These notes report only estimates from a machine-learned model of what the named methods would give, not calculations or measurements. Some random noise has been added.

The ML-predicted HSE06 data give the neutral-state binding energy for the 1NN complex of substitutional Cl on the S site with an adsorbed H atom in monolayer MoS2 as 1.15 eV.
Density functional theory with ML-predicted HSE06 puts the binding energy (neutral pair relative to its separate neutral parts, positive if bound) for a complex of Bi occupying one As site and the S_As substitutional defect at nearest-neighbour separation in BAs (F-43m) at 0.5 eV.
In ML-predicted HSE06, the binding energy (neutral pair relative to its separate neutral parts, positive if bound) associated with an extra F atom between lattice sites captured by the Al vacancy in LaAlO3 is 1.4 eV.
Using ML-predicted HSE06, we find that the binding energy (energy released when two neutral defects form a neutral pair) for Si on the S sublattice and the As_S substitutional defect in adjacent positions in the monolayer WS2 lattice is about 0.94 eV.
At the ML-predicted HSE06 level, the pair binding energy (energy of the isolated neutral defects minus that of the neutral pair) for a defect pair in zinc-blende AlAs with the In-on-Al substitution next to the Al vacancy is 0.2 eV.
The ML-predicted HSE06 data give the defect-pair binding energy (all species neutral, positive for attraction) for diamond with the Sc interstitial sitting right next to Se occupying one C site as 2.02 eV.
For the Fe_i defect in the first coordination shell of an interstitial O atom in ZnS (F-43m), the ML-predicted HSE06 neutral-state binding energy is 3.2 eV.
For the pair stabilization energy (energy saved by combining two neutral defects into a neutral complex) for a defect pair in MoS2 (P63/mmc) with Se at a site normally held by S next to interstitial Ru, the ML-predicted HSE06 value is about 0.2 eV.
Here the pairing energy (isolated neutral defects minus neutral pair, positive if bound) for substitutional Ru on the In site directly beside a single Si atom replacing In in InP is given by ML-predicted HSE06 as 0.3 eV.
If you need the defect-defect binding energy for Mn occupying one Mo site adjacent to one H atom in place of a host S atom in monolayer MoS2 (remark: all defects neutral), ML-predicted HSE06 gives about 1.8 eV.
For a system consisting of the nearest-neighbour configuration of interstitial Mo and the W_Hf substitutional defect in HfSiO4 (I41/amd), the ML-predicted HSE06 neutral complex binding energy is about 5.8 eV.
For reference, the ML-predicted HSE06 pair binding strength (energy by which the neutral pair lies below its separate neutral constituents) for the first-neighbour pair formed by an extra Cl atom on the monolayer and an added N atom on top of the layer in monolayer MoTe2 is -0.1 eV.
With exchange and correlation described by ML-predicted HSE06, the neutral-pair binding energy for the Ti interstitial in the first coordination shell of the F-on-N substitution in wurtzite GaN is about 0.76 eV.
Using ML-predicted HSE06, we find that the complex binding energy (sum of the two neutral formation energies minus that of the neutral pair) for P on the Si sublattice and P on the C sublattice on neighbouring sites in 4H-SiC is about 1.8 eV.
Here the pair binding energy (neutral charge states, negative if unbound) for the 1NN complex of a vacancy on the As sublattice with Pd at a site normally held by Al in zinc-blende AlAs is given by ML-predicted HSE06 as 2.4 eV.
